| Compound | Symmetry | Theory | Electrical resistivity at 300 K [uOhm cm] |
|---|---|---|---|
| AgAuSn₄ | P2/m | ML-DFT-r2SCAN | 18 |
| Ca4NbRu5 | P4/mmm | ML-DFT-r2SCAN | 18 |
| VCrAlC | P-6m2 | ML-DFT-r2SCAN | 38 |
| AcY₃Cu₈B₈ | Cm | ML-DFT-r2SCAN | 44 |
| Ba2Sr2La2GaCu | I4/mmm | ML-DFT-r2SCAN | 104 |
| NiAu₃ | C2/m | ML-DFT-r2SCAN | 8 |
| V₂Co₄Ni₃ | C2/m | ML-DFT-PBEsol | 33 |
| Ca₂InSi₈ | Fd3̄m | ML-DFT-r2SCAN | 48 |
| Ti2SiC | P63/mmc | ML-PBEsol with spin–orbit coupling | 15 |
| HfZrZn3 | Cmcm | ML-DFT-r2SCAN | 45 |
| TaCr₂ | Fd3̄m | ML-PBEsol with spin–orbit coupling | 43 |
| MoWB2 | I-4m2 | ML-DFT-r2SCAN | 16 |